At the ML-r²SCAN level, the Hf_N + N_Hf antisite pair in dihafnium nitride (I4_1/amd, No. 141) (charge: 0) shows an energy to exchange two nearby atoms of 9.8 eV. According to ML-r²SCAN, the Pt_Ba + Ba_Pt antisite pair in Ba2PtSi (P2_1/m, No. 11) (charge: 0) has an energy to exchange two nearby atoms of 4.3 eV. At the ML-r²SCAN level, the Cd_Sm + Sm_Cd antisite pair in CdGe2Sm2 (P4/mbm, No. 127) (charge: 0) shows an energy to exchange two nearby atoms of 2.3 eV. According to ML-r²SCAN, Fe and Cr on each other's sites in Fe3CrC (Pm-3m) (charge: 0) has an energy to exchange two nearby atoms of 0.4 eV. According to ML-r²SCAN, the Sc_Pt + Pt_Sc antisite pair in Pt5Sc4 (P4/m, No. 83) (charge: 0) has an energy to exchange two nearby atoms of 2.3 eV. According to ML-r²SCAN, the Ir_Ta + Ta_Ir antisite pair in AlIr5Ta4 (Pmmm, No. 47) (charge: 0) has an energy to exchange two nearby atoms of 1.0 eV. At the ML-r²SCAN level, the F_Se + Se_F antisite pair in ErFSe (P4/nmm, No. 129) (charge: 0) shows an energy to exchange two nearby atoms of 2.7 eV. According to ML-r²SCAN, Ta and Sn on each other's sites in TaSn2 (Fddd) (charge: 0) has an energy to exchange two nearby atoms of 2.5 eV. At the ML-r²SCAN level, the Ge_In + In_Ge antisite pair in GeInSr (C2/m, No. 12) (charge: 0) shows an energy to exchange two nearby atoms of 0.6 eV. At the ML-r²SCAN level, Si and Mn on each other's sites in Mn2Si (Pnma) (charge: 0) shows an energy to exchange two nearby atoms of 2.0 eV. According to ML-r2SCAN+U, In and Mn on each other's sites in Ca2MnInO5 (Ima2) (charge: 0) has an energy to exchange two nearby atoms of 0.8 eV. According to ML-r²SCAN, the Ga_Mg + Mg_Ga antisite pair in Dy4Ga12Mg (Im-3m, No. 229) (charge: 0) has an energy to exchange two nearby atoms of 0.7 eV.